Machine-learning estimates, not calculations

A C_{W}-Ge_{W} pair in 2H-tungsten(IV) selenide was studied in ML-HSE06, where its binding energy (positive if they attract) (Fermi level at the conduction band's bottom) equals -0.92 eV. A La_{Si}-Sr_{Si} pair in β-trisilicon tetranitride was studied in ML-estimated HSE06, where its binding energy (positive if they attract) (between neutral defects) equals 1.36 eV. A Fe_{Al}-Fe_{Al} pair in α-aluminum(III) oxide (R-3c) was studied in ML-estimated HSE06, where its binding energy (positive if they attract) (Fe_Al(-2) + Fe_Al(-2) → Fe_Al–Fe_Al(-4)) equals -0.81 eV. A N_{C}-Na_{i} pair in 4H-carborundum was studied in surrogate HSE06, where its binding energy (positive if they attract) (between neutral defects) equals 0.45 eV. In on La's site next to Ta on Al's site in rhombohedral LaAlO3 (R-3c) was studied in ML-HSE06, where its binding energy (positive if they attract) (In_La(0) + Ta_Al(+1) → In_La–Ta_Al(+1)) equals 0.25 eV. Within ML-estimated HSE06, O on As's site next to interstitial N in CuAu-I ordered InGaAs2 (P-4m2) (an ordered alloy) is found to have a binding energy (positive if they attract) (Fermi level at the conduction band's bottom) of 1.49 eV. A Cu_{Ge}-Zr_{Ge} pair in tetragonal germanium(IV) oxide was studied in estimated HSE06, where its binding energy (positive if they attract) (Cu_Ge(0) + Zr_Ge(0) → Cu_Ge–Zr_Ge(0)) equals 0.27 eV. Within ML-HSE06, a B_{Ga}-Zn_{Ga} pair in indium gallium zinc oxide (P2/m) (compositionally ordered alloy) is found to have a binding energy (positive if they attract) (between neutral defects) of 0.38 eV. Within ML-HSE06, a Hf_{Ga}-Li_{Ga} pair in wurtzite gallium mononitride is found to have a binding energy (positive if they attract) (Hf_Ga(+1) + Li_Ga(-2) → Hf_Ga–Li_Ga(-1)) of 1.19 eV. A Bi_{Si}-Co_{i} pair in diamond cubic elemental silicon (Fd-3m) was studied in ML-predicted HSE06, where its binding energy (positive if they attract) (Bi_Si(+1) + Co_i(0) → Bi_Si–Co_i(+1)) equals -0.03 eV. A Mn_{La}-Cl_{i} pair in A-type lanthanum sesquioxide was studied in ML-estimated HSE06, where its binding energy (positive if they attract) (Mn_La(-1) + Cl_i(+1) → Mn_La–Cl_i(0)) equals 1.05 eV. Within estimated HSE06, a N_{O}-Sr_{Sc} pair in cubic scandium sesquioxide (Ia-3) is found to have a binding energy (positive if they attract) (N_O(+4) + Sr_Sc(+1) → N_O–Sr_Sc(+5)) of 0.57 eV. Within ML-predicted HSE06, a Ba_{Ce}-v_{Ce} pair in ceria (ceric oxide) (Fm-3m) is found to have a binding energy (positive if they attract) (Fermi level at mid-gap) of 0.1 eV. Within ML-predicted HSE06, a B_{Hf}-Sr_{Hf} pair in m-hafnium(IV) oxide is found to have a binding energy (positive if they attract) (B_Hf(-1) + Sr_Hf(-2) → B_Hf–Sr_Hf(-3)) of 0.58 eV. Within ML-HSE06, Sn on Si's site next to Y on Si's site in alpha-quartz SiO2 (P3221) is found to have a binding energy (positive if they attract) (between neutral defects) of 0.27 eV. Within surrogate HSE06, a Bi_{Si}-Sb_{Ge} pair in zinc-blende SiGe (compositionally ordered alloy) is found to have a binding energy (positive if they attract) (Bi_Si(+1) + Sb_Ge(+1) → Bi_Si–Sb_Ge(+2)) of -0.36 eV. Within estimated HSE06, Te on As's site next to interstitial Li in zinc-blende GaAs (F-43m) is found to have a binding energy (positive if they attract) (Te_As(+1) + Li_i(+1) → Te_As–Li_i(+2)) of -0.34 eV. An In_{Ga}-Cl_{i} pair in cubic gallium monophosphide was studied in estimated HSE06, where its binding energy (positive if they attract) (In_Ga(0) + Cl_i(0) → In_Ga–Cl_i(0)) equals 0.13 eV. An As_{O}-Ga_{Zn} pair in wurtzite zinc monoxide (P6_3mc) was studied in surrogate HSE06, where its binding energy (positive if they attract) (As_O(-1) + Ga_Zn(+1) → As_O–Ga_Zn(0)) equals 0.9 eV. A Na_{Ca}-Si_{Ca} pair in α-calcium difluoride was studied in ML-predicted HSE06, where its binding energy (positive if they attract) (between neutral defects) equals 5.22 eV. Within ML-predicted HSE06, an In_{W}-La_{W} pair in 2H-tungsten(IV) sulfide (P6_3/mmc) is found to have a binding energy (positive if they attract) (Fermi level at mid-gap) of 0.03 eV. Within ML-HSE06, B on Zn's site next to Ga on Zn's site in zinc-blende ZnS (F-43m) is found to have a binding energy (positive if they attract) (B_Zn(+1) + Ga_Zn(+1) → B_Zn–Ga_Zn(+2)) of -0.25 eV. Within surrogate HSE06, a Si_{Ga}-F_{i} pair in beta-gallium sesquioxide (C2/m) is found to have a binding energy (positive if they attract) (Si_Ga(+1) + F_i(0) → Si_Ga–F_i(+1)) of -0.04 eV. Within estimated HSE06, Mo on Sr's site next to Re on Sr's site in tetragonal SrTiO3 (I4/mcm) is found to have a binding energy (positive if they attract) (between neutral defects) of 0.63 eV. Within surrogate HSE06, a P_{B}-S_{As} pair in cubic boron monoarsenide is found to have a binding energy (positive if they attract) (between neutral defects) of 1.35 eV. Within estimated HSE06, a Ga_{Mg}-N_{i} pair in B1 magnesium monoxide is found to have a binding energy (positive if they attract) (Ga_Mg(+1) + N_i(+3) → Ga_Mg–N_i(+4)) of -0.84 eV. A Lu_{Y}-N_{i} pair in cubic yttrium sesquioxide (Ia-3) was studied in surrogate HSE06, where its binding energy (positive if they attract) (Lu_Y(0) + N_i(+2) → Lu_Y–N_i(+2)) equals 0.21 eV. A Ca_{Cu}-Mo_{Cu} pair in cuprite red copper oxide was studied in ML-predicted HSE06, where its binding energy (positive if they attract) (Ca_Cu(+1) + Mo_Cu(+1) → Ca_Cu–Mo_Cu(+2)) equals -0.28 eV. Within surrogate HSE06, P on Al's site next to a vacancy of N in wurtzite AlN (P63mc) is found to have a binding energy (positive if they attract) (P_Al(-1) + v_N(-1) → P_Al–v_N(-2)) of 3.21 eV. Within ML-estimated HSE06, a v_{In}-Li_{i} pair in bixbyite diindium trioxide is found to have a binding energy (positive if they attract) (v_In(+1) + Li_i(+1) → v_In–Li_i(+2)) of 0.56 eV. Within ML-predicted HSE06, C on Ge's site next to Te on Ge's site in diamond-cubic Ge (Fd-3m) is found to have a binding energy (positive if they attract) (C_Ge(0) + Te_Ge(+2) + e⁻ → C_Ge–Te_Ge(+1)) of 0.17 eV. A Ca_{Hf}-W_{Zr} pair in hafnium zirconate (Pc) (compositionally ordered alloy) was studied in estimated HSE06, where its binding energy (positive if they attract) (Fermi level at the conduction band's bottom) equals -0.81 eV.